ML estimates for real and hypothetical materials (not calculations):

EuGd2BeO5 (space group P21/c) by ML-r2SCAN shifted to the HSE06 gap → absorption coefficient at 589 nm from direct transitions 0.0 per μm
Ra2LaAlO6 (space group R-3) by ML-r2SCAN shifted to the HSE06 gap → absorption coefficient at 589 nm from direct transitions 0.0 per μm
monoclinic Li4Ni2Si3O10 (space group C2/c, no. 15) by ML-r2SCAN+U shifted to the HSE06 gap → absorption coefficient at 589 nm from direct transitions 0.0 per μm
Ba3Cr15Sn7Se5O28 (space group P63) by ML-r2SCAN shifted to the HSE06 gap → absorption coefficient at 589 nm from direct transitions 1.4 per μm
monoclinic CaP5 (space group P21, no. 4) by ML-r2SCAN shifted to the HSE06 gap → absorption coefficient at 589 nm from direct transitions 10.3 per μm
ZnIr2Se4 (space group Fd-3m) by ML-r2SCAN shifted to the HSE06 gap → absorption coefficient at 589 nm from direct transitions 4.1 per μm
triclinic KCuNp2O2Te2 (space group P-1, no. 2) by ML-r2SCAN shifted to the HSE06 gap → absorption coefficient at 589 nm from direct transitions 1.8 per μm
hexagonal Ba3Lu2WO9 (space group P63mc, no. 186) by ML-r2SCAN+U shifted to the HSE06 gap → absorption coefficient at 589 nm from direct transitions 0.0 per μm
rhombohedral MgZnNi2F12 (space group R-3, no. 148) by ML-r2SCAN shifted to the HSE06 gap → absorption coefficient at 589 nm from direct transitions 0.0 per μm
monoclinic LiAc2TcO6 (space group P21/c, no. 14) by ML-r2SCAN shifted to the HSE06 gap → absorption coefficient at 589 nm from direct transitions 7.8 per μm
triclinic TaSeO5 (space group P1, no. 1) by ML-r2SCAN shifted to the HSE06 gap → absorption coefficient at 589 nm from direct transitions 0.0 per μm
monoclinic Ag3Ge3B2Br3F10 (space group P21/m, no. 11) by ML-r2SCAN+rVV10 shifted to the HSE06 gap → absorption coefficient at 589 nm from direct transitions 0.0 per μm
triclinic Ca2Mg2Si7As9 (space group P-1, no. 2) by ML-r2SCAN shifted to the HSE06 gap → absorption coefficient at 589 nm from direct transitions 4.3 per μm
tetragonal Ce7Ni2O16 (space group I41/amd, no. 141) by ML-r2SCAN+U shifted to the HSE06 gap → absorption coefficient at 589 nm from direct transitions 0.0 per μm
wadeite (K2ZrSi3O9) by ML-r2SCAN shifted to the HSE06 gap → absorption coefficient at 589 nm from direct transitions 0.0 per μm
C16H16ClNO3S (space group P21) by ML-r2SCAN+rVV10 shifted to the HSE06 gap → absorption coefficient at 589 nm from direct transitions 0.0 per μm
orthorhombic Ag3PaS4 (space group I212121, no. 24) by ML-r2SCAN shifted to the HSE06 gap → absorption coefficient at 589 nm from direct transitions 6.1 per μm
Te2H7NO3S (space group P21/c) by ML-r2SCAN+rVV10 shifted to the HSE06 gap → absorption coefficient at 589 nm from direct transitions 0.0 per μm
hexagonal ScHPo (space group P-6m2, no. 187) by ML-r2SCAN shifted to the HSE06 gap → absorption coefficient at 589 nm from direct transitions 18.1 per μm
monoclinic N8H6BrCl3O (space group Cm, no. 8) by ML-r2SCAN+rVV10 shifted to the HSE06 gap → absorption coefficient at 589 nm from direct transitions 0.0 per μm
trigonal CsY2AuO4 (space group P-3m1, no. 164) by ML-r2SCAN shifted to the HSE06 gap → absorption coefficient at 589 nm from direct transitions 0.0 per μm
trigonal BaTc(PO4)2 (space group P-3, no. 147) by ML-r2SCAN shifted to the HSE06 gap → absorption coefficient at 589 nm from direct transitions 0.0 per μm
monoclinic ZrZnAg2I2O11 (space group P21, no. 4) by ML-r2SCAN shifted to the HSE06 gap → absorption coefficient at 589 nm from direct transitions 0.0 per μm
rhombohedral Mg2TeBr2 (space group R-3m, no. 166) by ML-r2SCAN+rVV10 shifted to the HSE06 gap → absorption coefficient at 589 nm from direct transitions 0.0 per μm